{"compound": "SrHoPd2In4", "space_group": "#166", "method": "ML-r2SCAN", "absorption cross section per unit volume of a small sphere in water from 700 to 1350 nm [μm²/μm³]": 5.74}